Formula  Space group  Functional  vib. free energy (600 K) [meV per atom]
rhombohedral Bi2Se2S  R-3m, rhombohedral  ML-r2SCAN+rVV10  -221